Estimated by a model fitted to DFT

Within ML-HSE06, the first-neighbour pair formed by the Cd_Hf substitutional defect and one P atom in place of a host O atom in HfZrO4 (space group Pc) (an ordered alloy) (remark: shallow levels aren't counted) is found to have a +5/+3 ionization level above the VBM of 1.47 eV.

Within ML-r2SCAN, Fe migration by the interstitial mechanism in GaN (space group P63mc) (wurtzite, charge 0) is found to have a rate-limiting migration barrier of 0.91 eV.

Mo in interstitial configuration [+3] in fluorite CaF2 was studied in ML-estimated r2SCAN, where its migration barrier equals 2.73 eV.

The +1 state of interstitial Ti atoms in SiC (space group P63mc) (4H) was studied in surrogate r2SCAN, where its migration enthalpy equals 2.81 eV.

Within surrogate HSE06, Re occupying one Hf site immediately neighbouring O at an interstitial site in baddeleyite-type HfO2 is found to have a charge-conserving binding energy for Re_Hf(-1) + O_i(-2) → Re_Hf–O_i(-3) of -0.16 eV.

Within estimated r2SCAN, the I_P-V_P pair in charge state -1 in zinc-blende InP is found to have a migration barrier of 2.57 eV.

An extra, interstitial Mn atom beside a Fe_i interstitial in α-Al2O3 was studied in ML-HSE06, where its complex binding energy, Fe_i(+2) + Mn_i(+2) → Fe_i–Mn_i(+4) equals -0.94 eV.

One Se atom in place of a host N atom immediately neighbouring the Mn-on-Al substitution in w-AlN was studied in ML-HSE06, where its binding energy of the pair in charge state +2 equals 0.15 eV.